Surrogate-model predictions

ML-estimated HSE06 gives a complex of a C_Mg substitution and fluorine substituting for oxygen in rock-salt MgO a defect-pair binding energy for C_Mg(+2) + F_O(+1) → C_Mg–F_O(+3) of 0.07 eV.
estimated r2SCAN gives Ag migration by the interstitial mechanism in HfO2 (space group Pca21) (polar orthorhombic, charge -1) a rate-limiting migration barrier of 1.22 eV.
ML-HSE06 gives a complex of gallium substituting for carbon and a phosphorus atom occupying a silicon site in 4H-SiC a neutral complex dissociation energy of 3.25 eV.
ML-HSE06 gives the Sc-on-Zn substitution adjacent to the V_O defect in crystalline InGaZnO4, with Ga and Zn ordered in rows an energy lowering upon pairing, Sc_Zn(+1) + v_O(0) → Sc_Zn–v_O(+1) of -0.23 eV.
ML-HSE06 predicts that the +1 state of vacancy-mediated Ta_Zn (V_Zn partner) in ZnS (zinc-blende) has a migration barrier of 1.84 eV.
surrogate HSE06 predicts that a single Au atom replacing Si and an interstitial Ni atom side by side in diamond cubic Si has a binding energy for E_F pinned at the conduction band's bottom of 0.71 eV.
ML-HSE06 predicts that I substituting for O with the Al-on-Sn substitution as its nearest neighbour in α-SnO (space group P4/nmm) (remark: shallow levels aren't counted) has a ε(+1/0) referenced to the valence band edge of 0.11 eV.
surrogate HSE06 predicts that substitutional silicon on the hafnium sublattice beside iodine on the oxygen site in HfZrO4 (space group Pc) (an ordered alloy) has a binding energy (positive if they attract) (between neutral defects) of 1.69 eV.
estimated HSE06 predicts that Sc on In's site next to interstitial Li in bixbyite In2O3 (space group Ia-3) has a binding energy (positive if they attract) (Sc_In(0) + Li_i(+1) → Sc_In–Li_i(+1)) of 0.1 eV.
ML-HSE06 gives a S_O substitution next to a S_O substitution in alpha-quartz GeO2 (space group P3121) (remark: shallow levels aren't counted) a transition level for +1/0 relative to the VBM of 2.26 eV.
estimated HSE06 predicts that the nearest-neighbour pair of Cl at an interstitial site and the Be-on-Ti substitution in rutile TiO2 (remark: shallow levels aren't counted) has a transition level for +1/-1 relative to the VBM of 0.76 eV.
ML-HSE06 predicts that a nearest-neighbor pair of a N_i interstitial and a missing As atom in cubic BAs (space group F-43m) (remark: shallow levels aren't counted) has a position of the +1/0 level above the VBM of 0.16 eV.
surrogate HSE06 predicts that an extra Ni atom between lattice sites in the first coordination shell of a single Pd atom replacing Ge in diamond-cubic Ge (space group Fd-3m) (remark: shallow levels aren't counted) has a distance of the 0/-1 level below the conduction band of 0.37 eV.
surrogate r2SCAN gives interstitially diffusing Y in the +3 charge state in BN (hexagonal) a hopping barrier for long-range diffusion of 0.77 eV.
ML-predicted HSE06 gives Ti substituting for Ga paired with C at a site normally held by Ga at nearest-neighbour distance in wurtzite GaN a neutral-state association energy of 0.64 eV.
surrogate HSE06 gives Ta migration by the interstitial mechanism in Al2O3 (space group C2/m) (θ-phase, charge 0) a migration barrier of 0.6 eV.
ML-predicted HSE06 gives Li in place of one Zr atom next to a vacant Zr site in monoclinic ZrO2 (space group P21/c) a complex binding energy, Li_Zr(-3) + v_Zr(-4) → Li_Zr–v_Zr(-7) of -1.4 eV.
ML-estimated HSE06 gives a hydrogen interstitial beside sodium substituting for silicon in β-Si3N4 (remark: shallow levels aren't counted) a -1/-2 level, VBM-referenced of 1.83 eV.
ML-estimated HSE06 gives a nearest-neighbor pair of interstitial Ni and a Na atom at an interstitial site in SiGe, ordered as zinc blende (the real alloy is random) a defect-pair binding energy for Na_i(+1) + Ni_i(0) → Na_i–Ni_i(+1) of 0.12 eV.
estimated HSE06 gives Ga substituting for W and a single Cu interstitial on neighbouring sites in bulk 2H-WSe2 (remark: shallow levels aren't counted) a location of ε(-1/-2) above the valence band edge of 0.71 eV.
ML-estimated HSE06 predicts that the Ga_N-O_N complex in wurtzite AlN has a stabilization energy of the pair in Ga_N(+4) + O_N(+1) → Ga_N–O_N(+5) of -1.55 eV.
surrogate HSE06 predicts that the O_Se-V_Zn complex in zinc-blende ZnSe (space group F-43m) has a pair binding energy (O_Se(0) + v_Zn(0) → O_Se–v_Zn(0)) of 0.49 eV.
ML-estimated HSE06 predicts that a complex of molybdenum in place of one scandium atom and a tin atom occupying a scandium site in cubic Sc2O3 (space group Ia-3) has a binding energy for all-neutral constituents of 0.98 eV.
ML-HSE06 gives the -1 state of As_i in ZrSiO4 (zircon-type) a migration enthalpy of 0.67 eV.
estimated HSE06 gives a Zn_O substitution paired with a F interstitial in wurtzite ZnO a charge-neutral pair binding energy of 2.81 eV.
estimated HSE06 gives the first-neighbour pair formed by the Mg_Hf substitutional defect and a single Y atom replacing Si in zircon-type HfSiO4 a binding energy of the +1 complex of 1.68 eV.
ML-HSE06 gives a complex of a Mo_Ga substitution and interstitial Li in beta-Ga2O3 (space group C2/m) a binding energy of the neutral pair of 0.08 eV.
ML-HSE06 gives an In atom occupying a C site next to Sn at a C site in C (space group Fd-3m) (remark: shallow levels aren't counted) an energy of the 0/-1 transition above the valence band top of 3.46 eV.
ML-predicted r2SCAN predicts that the +1 state of La atom at an interstitial site in AlAs (zinc-blende) has a migration barrier of 1.52 eV.
estimated r2SCAN gives the +2 state of interstitial He atoms in InP (zinc-blende) a migration enthalpy of 1 eV.
estimated HSE06 predicts that the 1NN complex of the Ti-on-Zn substitution with one Sc atom in place of a host Zn atom in zinc-blende ZnTe (remark: shallow levels aren't counted) has a location of ε(+2/+1) above the valence band edge of 0.48 eV.
ML-HSE06 gives C on Si's site next to Te on O's site in alpha-quartz SiO2 (space group P3221) (remark: shallow levels aren't counted) a +2/+1 charge-state transition energy above the VBM of 1.48 eV.